amorphous B0.625N0.375:H (4 at.% H, 3.420 g/cm3)
functional: ML-r²SCAN+rVV10
remark: a learned potential made the glass
Young's modulus: 692 GPa

orthorhombic VCrSNO6 in Pbcn, O vacancy diffusion, ion charge: -2, path: the easiest
functional: ML-r²SCAN+U on a learned potential's paths
migration barrier: 0.79 eV

Al0.3125Ga0.6875As0.5625P0.4375/In0.25Al0.75P on GaAs(001)
functional: ML-HSE06 with spin–orbit coupling
remark: this method failed a lab check
hole barrier from the first layer into the second: 0.53 eV

monoclinic B2SnO3 in C2/m
functional: ML-r²SCAN+rVV10
estimated band gap: 0.16 eV

AuW on an amorphous Al2O3 substrate, interfacial oxygen 2 nm⁻²
functional: ML-r2SCAN
remark: a learned potential made the glass; this method failed a lab check
effective work function: 4.87 eV

orthorhombic BaAl4Se7 in Pmn21
functional: ML-r2SCAN
mean electron effective mass: 0.50 electron masses

cubic W3Ga in Pm-3n, W vacancy diffusion, path: the easiest
functional: ML-r²SCAN on a learned potential's paths
migration barrier: 2.39 eV

Rb2ZrSeS2 in Cmcm
functional: ML-HSE06
estimated band gap: 2.43 eV

hexagonal Ba4InC3 in P63/mmc, (10-10)-oriented surface
functional: ML-r2SCAN
work function: 2.12 eV

hexagonal ScTa3O6 in P63/mcm, for T = 300 K
functional: ML-r2SCAN
isotopically pure lattice thermal conductivity: 34 W/(m K)

Pd2Ga/InAs (100)
functional: ML-r2SCAN
interface energy: 0.80 J/m²

orthorhombic La2TeO6 in P21212
functional: ML-DD-r²SCANH with spin-orbit coupling
estimated band gap: 6.17 eV

Cs3KNp2Se6 in C2/m
functional: ML-HSE06
estimated band gap: 2.08 eV

monoclinic SrMnTi2O6 in C2/c, (010)-oriented surface, from the bulk band edges
functional: ML-r2SCAN
ionization potential: 4.92 eV

orthorhombic Sc2Pd5Ge3 in Cmc21
functional: ML-r2SCAN
shear modulus: 41.2 GPa

Y21Mg3Pd16Rh8 in I4mm
functional: ML-r2SCAN
resistivity at 300 K: 20.2 μΩ cm